Machine-learning estimates:

With ML-r2SCAN+rVV10 with HSE06 band edges, we obtain for tetragonal InGaP2(112) [zincblende (110)] on a sillenite Bi12GeO20(110) substrate a valence band offset (InGaP2 relative to Bi12GeO20) of 1.51 eV.
With ML-r2SCAN+rVV10 with HSE06 band edges, we obtain for cubic SrZrO3(110) on a rhombohedral CdCl2(0001) substrate a valence band offset (SrZrO3 relative to CdCl2) of 2.10 eV.
Calculations on orthorhombic BaPdS2(110) on an olivine-type Ca2GeO4(010) substrate with ML-r2SCAN+rVV10 with HSE06 band edges yield a valence band offset (BaPdS2 relative to Ca2GeO4) of 2.63 eV.
Calculations on Pnma GeS(001) on C2/m Ga2O3(100) with ML-r2SCAN+rVV10 with HSE06 band edges yield a valence band offset (GeS relative to Ga2O3) of 2.65 eV.
Calculations on rhombohedral RbLuS2(0001) on a rock-salt KI(110) substrate, fit 2 with ML-r2SCAN+rVV10 with HSE06 band edges yield a valence band offset (RbLuS2 relative to KI) of 2.71 eV.
Calculations on cubic YNiBi(100) on a cubic AlAs(100) substrate with ML-r2SCAN+rVV10 with HSE06 band edges yield a valence band offset (YNiBi relative to AlAs) of 1.21 eV.
With ML-r2SCAN+rVV10 with HSE06 band edges, we obtain for cubic ZrO2(111) on an orthorhombic OsAs2(001) substrate a valence band offset (ZrO2 relative to OsAs2) of -2.98 eV.
With ML-r2SCAN+rVV10 with HSE06 band edges, we obtain for cubic Y2O3(110) on a tetragonal AlInP2(001) [zincblende (100)] substrate a valence band offset (Y2O3 relative to AlInP2) of -2.49 eV.
Calculations on cubic MgSe2(100) on a tetragonal AgLaOS(001) substrate with ML-r2SCAN+rVV10 with HSE06 band edges yield a valence band offset (MgSe2 relative to AgLaOS) of -0.81 eV.
With ML-r2SCAN+rVV10 with HSE06 band edges, we obtain for orthorhombic antiperovskite Ba3GeO(010) on a kesterite Cu2ZnSnS4(100) substrate a valence band offset (Ba3GeO relative to Cu2ZnSnS4) of 0.69 eV.
Calculations on P-3m1 Rb2PtC2(10-10) on Fm-3m K2PtCl6(100) with ML-r2SCAN+rVV10 with HSE06 band edges yield a valence band offset (Rb2PtC2 relative to K2PtCl6) of 2.52 eV.
With ML-r2SCAN+rVV10 with HSE06 band edges, we obtain for Pm-3m BaSnO3(110) on P-1 Ca2V2O7(101), fit 3 a valence band offset (BaSnO3 relative to Ca2V2O7) of 0.31 eV.
Calculations on trigonal MgAl2C2(0001) on a trigonal CaMg2N2(10-11) substrate with ML-r2SCAN+rVV10 with HSE06 band edges yield a valence band offset (MgAl2C2 relative to CaMg2N2) of 1.04 eV.
Calculations on monoclinic Cu2SiSe3(010) on a ferroelectric orthorhombic ZrO2(110) substrate with ML-r2SCAN+rVV10 with HSE06 band edges yield a valence band offset (Cu2SiSe3 relative to ZrO2) of 3.69 eV.
Calculations on tetragonal Si3Ge(110) [diamond structure (100)] on a TiO2(110) (P42/mnm) substrate with ML-r2SCAN+rVV10 with HSE06 band edges yield a valence band offset (Si3Ge relative to TiO2) of 2.69 eV.
With ML-r2SCAN+rVV10 with HSE06 band edges, we obtain for tetragonal CaMoO4(112) on a trigonal SiO2(01-11) substrate a valence band offset (CaMoO4 relative to SiO2) of 0.29 eV.
Calculations on cubic RbCaF3(100) on a trigonal Te(10-10) substrate with ML-r2SCAN+rVV10 with HSE06 band edges yield a valence band offset (RbCaF3 relative to Te) of -4.02 eV.
Calculations on trigonal Se(10-10) on a cubic KHgF3(100) substrate with ML-r2SCAN+rVV10 with HSE06 band edges yield a valence band offset (Se relative to KHgF3) of 0.49 eV.
With ML-r2SCAN+rVV10 with HSE06 band edges, we obtain for I-42d CuGaTe2(110) on F-43m BN(110) a valence band offset (CuGaTe2 relative to BN) of 2.63 eV.
With ML-r2SCAN+rVV10 with HSE06 band edges, we obtain for P-4m2 Si3Ge(110) [diamond structure (100)] on I-42d CdGeAs2(100) a valence band offset (Si3Ge relative to CdGeAs2) of -0.08 eV.
Calculations on orthorhombic Sr3Sn2O7(100) on an orthorhombic LaInO3(100) substrate with ML-r2SCAN+rVV10 with HSE06 band edges yield a valence band offset (Sr3Sn2O7 relative to LaInO3) of -0.23 eV.
Calculations on Fm-3m SrF2(111) on R-3m NaYS2(10-14) with ML-r2SCAN+rVV10 with HSE06 band edges yield a valence band offset (SrF2 relative to NaYS2) of -4.41 eV.
Calculations on Fm-3m SrS(100) on F-43m BP(110) with ML-r2SCAN+rVV10 with HSE06 band edges yield a valence band offset (SrS relative to BP) of -0.22 eV.
With ML-r2SCAN+rVV10 with HSE06 band edges, we obtain for cuprite Cu2O(110) on a post-perovskite CaPtO3(110) substrate a valence band offset (Cu2O relative to CaPtO3) of 0.33 eV.